Estimates, from a fitted model

For each compound: ML-estimated Debye temperature θ_D [kelvins]; ML-estimated heat of formation [eV atom⁻¹]; ML-estimated mean atomic volume [Å³]; ML-estimated elastic modulus [GPa]
YbInIr: 190, -0.62, 20.7, 104
HgS2: 190, -0.17, 22.1, 50
LuNi4Tl (F-43m): 270, -0.34, 14.28, 147
Ba0.92Pd4Sb3.5Sn8.5: 220, -0.46, 24.1, 85
Ba3ZnSnS6: 240, -1.69, 26.3, 59
LiPdGe3: 260, -0.35, 17.39, 68
Ba2SeO4F2: 270, -2.65, 16.22, 59
NdBiO: 200, -2.27, 23.3, 71
Sc3Pt (Pnma): 230, -0.78, 21.1, 65
YPdAs2: 280, -0.99, 19.27, 112
Al4FeO7: 760, -3.12, 9.92, 239
DyGePd: 280, -1.03, 19.06, 139
La0.36Tm0.58Se1.42F0.58: 230, -2.55, 22.0, 81
KBaSb: 170, -0.92, 40.8, 31.4
Si3S4 (Fd-3m): 350, -0.59, 20.2, 61
Tm3Ga4As2: 280, -0.85, 20.2, 122
La6CdSb15: 210, -0.80, 29.7, 74
CaCr2P2 (I4/mmm): 380, -0.77, 16.28, 121
SrSn0.6Er0.4Si: 280, -0.63, 27.1, 84
DyOs2: 270, -0.28, 17.78, 209
CuGe0.05Sn0.95Rh2 (Fm-3m): 320, -0.39, 14.46, 183
HfAl0.1Ga2.9: 350, -0.44, 17.07, 173
Co3Sb: 330, -0.04, 13.34, 150
RbBa2S3: 210, -2.01, 33.0, 44.5
CdCo3C: 420, 0.08, 11.28, 222
RbNaSe2O8: 250, -1.15, 16.02, 32.2
BaSrNd2O5: 360, -3.41, 16.90, 135
SrLiP: 380, -1.11, 22.0, 85
TbNiPt: 260, -0.80, 17.10, 160
Zr1.53Nb0.47AlC: 530, -0.75, 16.27, 245
ZnNiF4 (P21/c): 430, -2.44, 11.27, 108
DySbSe: 240, -1.50, 25.0, 97